crystal & symmetry & method & formation energy per atom [eV atom⁻¹] \\
\hline
Th3UAl4Se16 & P2 & ML-DFT (r2SCAN) & -1.36 \\
VNbSbTe$_6$ & P-3 & ML-r²SCAN+rVV10 & -0.35 \\
USr$_6$O$_8$ & Fm-3m & ML-r²SCAN+U & -3.17 \\
Na2SnP2 & Ibam & ML-r²SCAN+rVV10 & -0.37 \\
GdUTe6 & Amm2 & ML-r²SCAN+rVV10 & -0.95 \\
Ni$_2$ScZrLa$_2$ & Pmm2 & ML-DFT (r2SCAN) & -0.20 \\
Ca$_2$Mg$_2$NF$_5$ & Immm & ML-hybrid DFT (HSE06) & -3.13 \\
Ta3Ti2Ni12Os3Pt12 & P-4m2 & ML-DFT-PBEsol & -0.41 \\
Au$_4$CuCa$_2$Si$_3$ & P-4m2 & ML-DFT (r2SCAN) & -0.47 \\
Ru$_2$Fe$_4$Ba$_6$S$_9$O$_9$ & C2/m & ML-r²SCAN+U & -1.83 \\
Sn15OsB16 & P-4m2 & ML-DFT (r2SCAN) & 0.23 \\
Al$_3$Si$_2$ & Pmma & ML-DFT (r2SCAN) & 0.09 \\
PtIrNbHf & I4mm & ML-DFT (r2SCAN) & -0.82 \\
Zn$_5$Cu$_2$Ca & P1 & ML-DFT (r2SCAN) & -0.15 \\
calcium indate (CaIn$_2$O$_4$) & P6$_3$22 & ML-DFT (r2SCAN) & -2.14 \\
InGeCN & P-1 & ML-r²SCAN+D4 & 0.02 \\